These calculated values have been blurred a little, so none is exact

According to approximate r2SCAN meta-GGA, W hopping between interstitial positions in α-quartz GeO2 (charge state +2) (remark: r2SCAN's barrier changed by +0.51 eV from the smaller supercell to the larger, so it may not be converged in the cell's size; In r2SCAN a form with the displaced host atom further from the guest, or the host further rearranged, lies up to 0.1 eV below the lowest compact form) has an energy barrier for migration along [0 0 1] of 2.26 eV.